Surrogate-model predictions

- monoclinic HfO2 (P21/c), complex of tungsten replacing a hafnium atom and a copper interstitial: estimated HSE06 (remark: shallow levels aren't counted) -2/-3 level, VBM-referenced 5.36 eV